Estimated by a model fitted to DFT

HfSiO4 (space group I41/amd), Cd_Si-V_Hf complex / ML-HSE06 / binding energy of the complex formed via Cd_Si(-2) + v_Hf(-4) → Cd_Si–v_Hf(-6): -1.8 eV
θ-Al2O3, Si at a site normally held by O with a single In atom replacing Al as its nearest neighbour / estimated HSE06 / binding energy for all-neutral constituents: 0.32 eV
monoclinic ZrO2, Ba on Zr's site next to Mg on Zr's site / ML-estimated HSE06 / energy gain upon Ba_Zr(-2) + Mg_Zr(-2) → Ba_Zr–Mg_Zr(-4): -0.26 eV
HfO2 (space group Pca21), Lu on Hf's site next to a vacancy of Hf / surrogate HSE06 (remark: shallow levels aren't counted) / -1/-2 ionization level above the VBM: 1.87 eV
4H-SiC, nearest-neighbour configuration of a vacant C site and a single K interstitial / surrogate HSE06 / fixed-charge binding energy for v_C(-1) + K_i(+1) → v_C–K_i(0): 2.07 eV
bixbyite In2O3, Ca on In's site next to Sn on In's site / surrogate HSE06 / binding energy with pair and constituents neutral: 2.46 eV
BN (space group P63/mmc), Cr migration by the interstitial mechanism, hexagonal, charge +3 / ML-HSE06 / activation energy for migration: 0.92 eV
HfZrO4 (space group Pc), Mg on Zr's site next to interstitial Fe, an ordered alloy / surrogate HSE06 / binding energy (positive if they attract) (Mg_Zr(-2) + Fe_i(+2) → Mg_Zr–Fe_i(0)): 1.44 eV